Estimated by a model fitted to DFT

With ML-estimated r²SCAN+rVV10, we obtain for tetragonal NbAs(101) on a hcp Er(0001) substrate an ideal work of separation of 3.7 J/m².

Calculations on fcc Cu(100) on a cubic Mo3Si(100) substrate with ML-estimated r²SCAN+rVV10 yield an ideal work of separation of 3.88 J/m².

Calculations on hexagonal TiB2(10-12) on a cubic Rb2SnCl6(100) substrate with ML-estimated r²SCAN+rVV10 (remark: this method failed a lab check: work of separation) yield an ideal work of separation of 1.43 J/m².

Calculations on tetragonal WSi2(001) on a L10 MnPt(001) substrate with ML-estimated r²SCAN+rVV10 yield an ideal work of separation of 3.73 J/m².